Rough figures, taken from calculations and perturbed at random

compound & space group & case & theory & remark & result \\
\hline
bixbyite In2O3 & Ia-3 & O atom at an interstitial site beside Ga substituting for In & approximate HSE06 & - & binding energy of the complex formed via Ga_In(0) + O_i(+1) → Ga_In–O_i(+1) 0.89 eV \\
h-BN & - & C on N's site next to Mg on B's site & approximate HSE06 & C_N–Mg_B(-1) has rearranged away from the named sites & binding energy for C_N(0) + Mg_B(-1) → C_N–Mg_B(-1) 0.14 eV \\
monoclinic ZrO2 & - & complex of a N_O substitution and substitutional nitrogen on the oxygen sublattice & approximate HSE06 & - & binding energy when E_F lies at mid-gap -0.06 eV \\
α-Al2O3 & - & silicon substituting for aluminum paired with a Zn_Al substitution & approximate HSE06 & - & binding energy (attraction positive) for Si_Al(+1) + Zn_Al(0) → Si_Al–Zn_Al(+1) 0.18 eV \\
monoclinic HfO2 & - & C_O substitutional defect adjacent to N on the O sublattice & approximate HSE06 & a level of C_O–N_O may be missing & association energy for C_O(+2) + N_O(-1) → C_O–N_O(+1) 2.75 eV \\
HfZrO4 & Pc & Y_Hf substitutional defect and a single Y atom replacing Hf side by side, an ordered alloy & approximate HSE06 & the host may rearrange around Y_Hf–Y_Hf(+2); the host may rearrange around Y_Hf(+1) & binding energy (positive if they attract) (Y_Hf(+1) + Y_Hf(+1) → Y_Hf–Y_Hf(+2)) -0.18 eV \\
bulk 2H-MoS2 & - & one N atom in place of a host S atom paired with C occupying one S site at nearest-neighbour distance & approximate HSE06 & - & binding energy of the pair in charge state -1 1 eV \\
C-type Y2O3 & - & N_O substitutional defect with Si occupying one Y site as its nearest neighbour & approximate HSE06 & N_O–Si_Y(+5) has rearranged away from the named sites; N_O–Si_Y(+5) may not be converged & complex binding energy with E_F at the host's own trapped hole's level 0.32 eV \\
silicon & - & S on Si's site next to interstitial N & approximate HSE06 & - & binding energy (Fermi level at the conduction band's bottom) 1.52 eV \\
wurtzite AlN & - & one Ge atom in place of a host Al atom immediately neighbouring Zr at a site normally held by Al & approximate HSE06 & - & binding energy (positive if they attract) (Fermi level at mid-gap) -0.5 eV \\
zinc-blende GaP & - & Cd_Ga substitution next to substitutional Te on the P sublattice & approximate HSE06 & - & binding energy for Cd_Ga(-1) + Te_P(+1) → Cd_Ga–Te_P(0) 0.36 eV \\
β-Ga2O3 & - & substitutional titanium on the gallium sublattice beside calcium in place of one gallium atom & approximate HSE06 & - & pair binding energy (Ca_Ga(0) + Ti_Ga(+1) → Ca_Ga–Ti_Ga(+1)) 0.57 eV \\
zinc-blende BAs & - & silicon in place of one boron atom beside an arsenic atom occupying a boron site & approximate HSE06 & - & fixed-charge binding energy for As_B(0) + Si_B(+1) + e⁻ → As_B–Si_B(0) -0.15 eV \\
crystalline InGaZnO4, with Ga and Zn ordered in rows & - & nearest-neighbor pair of a W_In substitution and Sn substituting for Ga & approximate HSE06 & Sn_Ga–W_In(+4) can rearrange into a lower defect; Sn_Ga–W_In(+4) may not be converged; W_In(+3) may not be converged & binding energy with the Fermi level at the valence band's top -0.87 eV \\
wurtzite ZnO & P63mc & first-neighbour pair formed by one S atom in place of a host O atom and the Ag-on-Zn substitution & approximate HSE06 & Ag_Zn–S_O(+5) can rearrange into a lower defect; Ag_Zn–S_O(+5) has rearranged away from the named sites; the host may rearrange around Ag_Zn–S_O(+5); Ag_Zn–S_O(+5) may not be converged; the host may rearrange around S_O(+2) & binding energy when E_F lies at the valence band's top 3.49 eV \\
HfSiO4 & I41/amd & vacancy of O next to a vacancy of Si & approximate HSE06 & v_O–v_Si(+2) can rearrange into a lower defect; the host may rearrange around v_O–v_Si(+2); v_O–v_Si can rearrange into a lower defect; v_Si(0) can rearrange into a lower defect; v_Si can rearrange into a lower defect & pair binding energy (v_O(+2) + v_Si(0) → v_O–v_Si(+2)) 3.62 eV \\
zinc-blende InP & - & first-neighbour pair formed by a vacant In site and the S-on-P substitution & approximate HSE06 & S_P–v_In(+1) can rearrange into a lower defect; S_P–v_In can rearrange into a lower defect; v_In(0) can rearrange into a lower defect; the host may rearrange around v_In(0); v_In can rearrange into a lower defect & binding energy (positive if they attract) (S_P(+1) + v_In(0) → S_P–v_In(+1)) 0.54 eV \\
zinc-blende ZnS & - & V_Zn defect in the first coordination shell of the V_Zn defect & approximate HSE06 & v_Zn–v_Zn(0) can rearrange into a lower defect; v_Zn–v_Zn can rearrange into a lower defect & binding energy (positive if they attract) (v_Zn(0) + v_Zn(0) → v_Zn–v_Zn(0)) 1.22 eV \\
SiGe, ordered as zinc blende (the real alloy is random) & - & vacancy left by a missing Ge atom in the first coordination shell of substitutional B on the Si site & approximate HSE06 & B_Si–v_Ge(0) can rearrange into a lower defect; B_Si(-1) can rearrange into a lower defect; v_Ge(0) can rearrange into a lower defect & charge-conserving binding energy for B_Si(-1) + v_Ge(0) + h⁺ → B_Si–v_Ge(0) 0.6 eV \\
cubic Sc2O3 & - & nearest-neighbor pair of substitutional nitrogen on the oxygen sublattice and a N_O substitution & approximate HSE06 & - & E_B (neutral) 1.26 eV \\
wurtzite GaN & - & one C atom in place of a host Ga atom directly beside Sc occupying one Ga site & approximate HSE06 & - & reaction energy gain for C_Ga(+2) + Sc_Ga(0) → C_Ga–Sc_Ga(+2) 0.93 eV \\
zinc-blende GaAs & - & nearest-neighbor pair of a Li_i interstitial and a V_Ga vacancy & approximate HSE06 & the atom fills the vacancy; v_Ga can rearrange into a lower defect & E_B (neutral) 2.63 eV \\
α-quartz SiO2 & - & single Ga atom replacing Si paired with K at an interstitial site at nearest-neighbour distance & approximate HSE06 & the host may rearrange around Ga_Si–K_i(-2); some electrons of Ga_Si–K_i(-2) may be the host's own; the host may rearrange around K_i(-1) & binding energy for E_F pinned at the conduction band's bottom 0.31 eV \\
α-quartz GeO2 & - & interstitial H beside F replacing an O atom & approximate HSE06 & - & energy lowering upon pairing, F_O(+1) + H_i(+1) → F_O–H_i(+2) -0.29 eV \\